Surrogate-model predictions

Q: What does ML-estimated r2SCAN+rVV10 give for cubic ZnTe(110) on cubic CoCr2O4(110)?
A: The work of separation (WoS) is 1.1 J/m^2.

Q: What does ML-estimated r2SCAN+rVV10 give for Fm-3m Rh(100) on P6/mmm CoSn(20-21)?
A: The work of separation (WoS) is 3.9 J/m^2.

Task: estimate the ML-estimated r2SCAN+rVV10 result for tetragonal TaP(001) on cubic ZrRh3(100).
Answer: work of separation (WoS) 5.6 J/m^2

Task: estimate the ML-estimated r2SCAN+rVV10 result for cubic LuPd(110) on monoclinic MoTe2(001).
Answer: work of separation (WoS) 1.5 J/m^2

Task: estimate the ML-estimated r2SCAN+rVV10 result for Hf(0001) on ZrN(110) (rock salt structure) (remark: this method has passed no lab check, and failed one on pairs that react).
Answer: interfacial cleavage energy 3.6 J/m^2

Task: estimate the ML-estimated r2SCAN+rVV10 result for Pm-3m YbPd(111) on Pm-3m HoRh(110).
Answer: work of separation (WoS) 2.4 J/m^2

Task: estimate the ML-estimated r2SCAN+rVV10 result for cubic GaN(110) on orthorhombic HfGeTe4(010).
Answer: work of separation (WoS) 0.3 J/m^2

Task: estimate the ML-estimated r2SCAN+rVV10 result for trigonal Li2CeP2(0001) on orthorhombic Mg2PN3(100).
Answer: work of separation (WoS) 1.2 J/m^2

Task: estimate the ML-estimated r2SCAN+rVV10 result for orthorhombic YSi(111) on cubic NiSi2(110).
Answer: work of separation (WoS) 2.2 J/m^2

Q: What does ML-estimated r2SCAN+rVV10 give for P-3m1 TiSe2(0001) on Fm-3m LiI(111) (remark: this method failed a lab check: work of separation)?
A: The work of separation (WoS) is 0.3 J/m^2.

Q: What does ML-estimated r2SCAN+rVV10 give for P63/mmc Ta4AlC3(0001) on P63/mmc Ti(10-11)?
A: The work of separation (WoS) is 4.8 J/m^2.

Task: estimate the ML-estimated r2SCAN+rVV10 result for cubic GaN(100) on cubic ZnTe(110).
Answer: work of separation (WoS) 1.8 J/m^2

Task: estimate the ML-estimated r2SCAN+rVV10 result for tetragonal Ti5Se4(100) on cubic ScF3(110) (remark: this method failed a lab check: work of separation).
Answer: work of separation (WoS) 0.8 J/m^2

Task: estimate the ML-estimated r2SCAN+rVV10 result for orthorhombic FeAs2(101) on cubic LaN(100).
Answer: work of separation (WoS) 1.3 J/m^2

Q: What does ML-estimated r2SCAN+rVV10 give for hexagonal WN(0001) on cubic ZnAl2O4(111) (remark: this method failed a lab check: work of separation)?
A: The work of separation (WoS) is 3.5 J/m^2.

Task: estimate the ML-estimated r2SCAN+rVV10 result for monoclinic TaTe2(20-1) on cubic SrTl(111).
Answer: work of separation (WoS) 1.1 J/m^2